Surrogate-model predictions

PdCoO2(01-15) [R-3m] on top of MoO2(010) [P21/c] was studied in ML-estimated r²SCAN+rVV10, where its separation work equals 1.6 J/m2. Within ML-estimated r²SCAN+rVV10, Cmcm YGe(111) on I4/m Nb5Te4(110) is found to have a separation work of 1.1 J/m2. AlB2(10-12) [P6/mmm] on top of Co2Al9(001) [P21/c] was studied in ML-estimated r²SCAN+rVV10, where its separation work equals 3.4 J/m2. Within ML-estimated r²SCAN+rVV10, Hf2S(0001) [P63/mmc] on top of Cu2O(110) [Pn-3m] (remark: this method failed a lab check: work of separation) is found to have a separation work of 3.9 J/m2. MoP(10-10) [P-6m2] on top of SiC(110) [F-43m] was studied in ML-estimated r²SCAN+rVV10 (remark: this method failed a lab check: work of separation), where its separation work equals 2.8 J/m2. R-3m RbErS2(10-14) on P63/mmc SrAgP(10-10) was studied in ML-estimated r²SCAN+rVV10, where its separation work equals 0.7 J/m2. MgAl2O4(100) [Fd-3m] on top of CoAsS(100) [Pca21] was studied in ML-estimated r²SCAN+rVV10, where its separation work equals 1.5 J/m2. Zr(10-10) [P63/mmc] on top of Th(110) [Fm-3m] was studied in ML-estimated r²SCAN+rVV10, where its separation work equals 2.6 J/m2. Within ML-estimated r²SCAN+rVV10, Pm-3m HfRu(100) on P42/mnm MgH2(100) (remark: this method failed a lab check: work of separation) is found to have a separation work of 2.8 J/m2. a film of Ag(001) on C-terminated Ti3AlC(111) (antiperovskite type) was studied in ML-estimated r²SCAN+rVV10 (remark: this method has passed no lab check, and failed one on pairs that react), where its ideal work of separation (W_sep) equals 2.4 J/m2. NiMnSb(111) [F-43m] on top of V2MoO8(010) [Cmm2] was studied in ML-estimated r²SCAN+rVV10 (remark: this method failed a lab check: work of separation), where its separation work equals 3.2 J/m2. NbN(10-12) [P-6m2] on top of Ir(100) [Fm-3m] was studied in ML-estimated r²SCAN+rVV10, where its separation work equals 5.5 J/m2. Within ML-estimated r²SCAN+rVV10, Nb4N5(001) [I4/m] on top of Ba2ZnSb2(010) [Ibam] (remark: this method failed a lab check: work of separation) is found to have a separation work of 1.2 J/m2. W(111) [Im-3m] on top of Ir3Si(110) [I4/mcm] was studied in ML-estimated r²SCAN+rVV10, where its separation work equals 6.3 J/m2. Within ML-estimated r²SCAN+rVV10, CdSnAs2(110) [I-42d] on top of Cu2ZnSiTe4(110) [I-42m] is found to have a separation work of 0.7 J/m2. Within ML-estimated r²SCAN+rVV10, RuB2(100) [Pmmn] on top of TiO2(100) [P42/mnm] (remark: this method failed a lab check: work of separation) is found to have a separation work of 1.4 J/m2.